{"formula": "K2Ni2NpS4", "sg": "C2/m", "xc": "ML-r²SCAN", "cohesive energy [eV/atom]": 4.30}
{"formula": "Al10In4Si5Bi6", "sg": "Fmmm", "xc": "ML-r²SCAN+rVV10", "states at Fermi level with spin-orbit coupling [per eV per atom]": 0.335}
{"formula": "RbCu(SeO4)(OH)", "sg": "P21/c", "xc": "ML-r²SCAN+U", "largest spin moment within a sphere [μB]": 0.70}
{"formula": "RuAl(110) on Pd2Si(11−21) (Fe2P structure)", "xc": "ML-r²SCAN+rVV10", "remark": "this method failed a lab check", "work of adhesion (at most twice the metal's surface energy) [J/m²]": 3.71}
{"formula": "Ba3Sr2Ca2Mg3Fe5O30", "sg": "No. 149", "case": "at 300 K", "xc": "ML-r²SCAN+U", "frequency below which heat is carried (90%) [cm-1]": 148}
{"formula": "SrPtSnAs", "sg": "No. 63", "xc": "ML-r²SCAN", "density [g/cm³]": 8.12}
{"formula": "ScPd6Sb", "sg": "No. 123", "xc": "ML-r²SCAN", "width of hyperbolic range [eV]": 0.000}
{"formula": "Zr10Sc24S43", "sg": "No. 124", "xc": "ML-r²SCAN+rVV10", "resistivity times mean free path along best axis [×10⁻¹⁶ Ω m²]": 21.7}
{"formula": "GdLuSi14Ir6", "sg": "No. 21", "xc": "ML-r²SCAN", "largest atomic moment [μB]": 7.2}
{"formula": "AlCr8", "sg": "No. 139", "xc": "ML-r²SCAN", "cohesive energy [eV/atom]": 3.52}
{"formula": "Ca3Cu3(AsO4)4", "sg": "No. 14", "xc": "ML-r²SCAN", "log moment slope with log volume": 0.05}
{"formula": "Sr2MgUS6", "sg": "P21/c", "xc": "ML-r²SCAN shifted to the HSE06 gap + SOC", "onset of direct absorption at 1 per μm [eV]": 2.10}
{"formula": "MgV10Cu7", "sg": "No. 38", "xc": "ML-r²SCAN", "log moment slope with log volume": 4.40}
{"formula": "Sr3Ca3S4N12", "sg": "No. 4", "xc": "ML-r²SCAN", "strongest infrared line [cm-1]": 1177}
{"formula": "KZr2O2N", "sg": "No. 160", "xc": "ML-r²SCAN", "transverse sound speed [km/s]": 3.95}
{"formula": "Y3ScZn2Se8", "sg": "No. 12", "xc": "ML-r²SCAN+rVV10 and r²SCAN", "total infrared intensity [km/mol]": 4696}
{"formula": "Cu2AlBSe4", "sg": "No. 82", "case": "H interstitial (H(i)), in the growth that favours it most", "xc": "ML-r²SCAN with HSE06 band edges", "remark": "further charges may be stable", "formation energy with Fermi level at valence band top (charge -1) [eV]": 2.58}
{"formula": "Zr3SiB", "sg": "No. 189", "xc": "ML-r²SCAN", "highest phonon frequency [cm-1]": 539}
{"formula": "Ba3CaSc8Ni2Ag2", "sg": "No. 12", "xc": "ML-r²SCAN", "states at Fermi level with spin-orbit coupling [per eV per atom]": 0.86}
{"formula": "Ti3Nb9Sn2Ge4O12", "sg": "No. 65", "xc": "ML-r²SCAN", "states at the Fermi level [per eV per atom]": 0.269}
{"formula": "ZrRhAg4", "sg": "F-43m", "xc": "ML-r²SCAN", "Poisson ratio": 0.355}
{"formula": "Cd3Y4O9", "sg": "No. 146", "xc": "ML-r²SCAN", "hole mass (in the ab plane) [m_e]": 4.1}
{"formula": "yttrium monoselenide", "sg": "No. 194", "xc": "ML-r²SCAN", "resistivity times mean free path along best axis [×10⁻¹⁶ Ω m²]": 27.5}
{"formula": "Rb3Sr(PO4)2", "sg": "No. 12", "case": "at 300 K", "xc": "ML-r²SCAN", "lattice thermal conductivity (c) [W/(m K)]": 1.00}